Machine-learning estimates for possibly hypothetical materials (not simulated directly)

Formula  Method  Remark  Modulus of elasticity in tension [GPa]
amorphous silicon yttrium phosphorus oxynitride (Y/(Si+Y+P) = 0.34, P/(Si+Y+P) = 0.16, N/(N+O) = 0.41)  ML-r2SCAN+rVV10  a learned potential made the glass  121
amorphous Zr69Ba21Ti10 oxide  ML-r2SCAN+rVV10  a learned potential made the glass  100
amorphous Si-N-H-B (16 at.% N, 13 at.% H and 12 at.% B, balance Si, 2.535 g/cc)  ML-r2SCAN+rVV10  a learned potential made the glass  141
amorphous Ge0.69Zr0.22Lu0.09O1.96  ML-r2SCAN+rVV10  a learned potential made the glass  73
amorphous Sn0.61Ta0.25Si0.14O2.12  ML-r2SCAN+rVV10  a learned potential made the glass  105
amorphous germanium silicon scandium oxynitride (Si/(Ge+Si+Sc) = 0.3, Sc/(Ge+Si+Sc) = 0.1, N/(N+O) = 0.45)  ML-r2SCAN+rVV10  a learned potential made the glass  113
amorphous Zn0.59H0.41 (2.074 g/cc)  ML-r2SCAN+rVV10  a learned potential made the glass  85
amorphous silicon magnesium oxynitride (Mg/(Si+Mg) = 0.4, N/(N+O) = 0.82)  ML-r2SCAN+rVV10  a learned potential made the glass  190